Provenance: each value below was estimated by a machine-learned model emulating the named method, and none was calculated or measured. Some random noise has been added.

In the ML-estimated HSE description of the Mo–Br complex (Mo_{i}–Br_{N}) in h-BN (P6_3/mmc, No. 194), the binding energy of the complex for neutral pair from neutral constituents (positive if bound) is about 1.7 eV.
In the case of bismuth replacing oxygen neighboring cobalt at an interstitial site in hexagonal La₂O₃, the pairing energy for neutral defects (isolated defects minus complex) from ML-estimated HSE is 3.86 eV.
Estimated binding energy (positive if they attract) (between neutral defects) for Cr on B's site next to F on As's site in cubic BAs (F-43m) (ML-estimated HSE): about 2.1 eV.
For an arsenic–bismuth defect pair (As_C–Bi_C) in 4H-silicon carbide, we find the ML-estimated HSE association energy (neutral defects, positive if bound) to be 0.1 eV.
For Sb_Se–Mn_W in 2H-WSe₂, the binding energy (neutral pair from neutral constituents, energy cost of separating the pair) at the ML-estimated HSE level of theory is 0.89 eV.
Question: For the lithium–zinc complex (Li_B–Zn_i) in hexagonal boron nitride, what is the binding energy (positive if they attract) (between neutral defects) in ML-estimated HSE? Answer: 7.9 eV.
For reference, the ML-estimated HSE pair binding energy for neutral defects (positive if bound) for Ge on In's site next to interstitial S in bixbyite In2O3 (Ia-3) is 1.54 eV.
Next is the B_{La}–Y_{La} complex in hexagonal La2O3, where ML-estimated HSE puts the binding energy (positive if they attract) (between neutral defects) at about 0.61 eV.
Next is the V(Si)-Ba(Si) associate in hafnon (HfSiO4), where ML-estimated HSE puts the E_b (neutral pair from neutral constituents, positive means attraction) at about 0.9 eV.
As for the complex formed by a missing W atom and a B atom occupying a W lattice site (V_W–B_W) in 2H-tungsten diselenide, the binding energy of the complex for neutral pair from neutral constituents (> 0 is attractive) with ML-estimated HSE comes out at 0.53 eV.
For the (Co_{B} + Vac_{N}) complex in h-boron nitride, we find the ML-estimated HSE pair binding energy for neutral defects (energy released on pairing) to be 3.8 eV.
System: C at the Zn position neighboring interstitial vanadium in zinc-blende ZnS; functional: ML-estimated HSE; binding energy Eb (> 0 is attractive) for neutral defects: 5.1 eV.
Result for a C–Pt defect pair (C_i–Pt_i) in alpha-aluminum(III) oxide, ML-estimated HSE level, binding energy Eb (positive if bound) for neutral pair from neutral constituents: 5.43 eV.
Modelling Sb-site S adjacent to a Pt interstitial in gallium antimonide-I with ML-estimated HSE, one finds that the E$_{bind}$ (isolated defects minus complex) for neutral defects is 0.7 eV.
Within the ML-estimated HSE approximation, the binding energy E_b (neutral pair from neutral constituents, positive if bound) for the Co_i-B_Sn complex in tetragonal OSn takes the value about -0.18 eV.
ML-estimated HSE binding energy (energy released when two neutral defects form a neutral pair) for the 1NN complex of one F atom in place of a host Mo atom with an extra Au atom on the monolayer in 1L-MoTe2: 3.2 eV.
The ML-estimated HSE functional places the binding energy of the complex (energy cost of separating the pair) for neutral pair from neutral constituents for Br on O's site next to Sr on La's site in hexagonal La2O3 (P-3m1) at 4.7 eV.
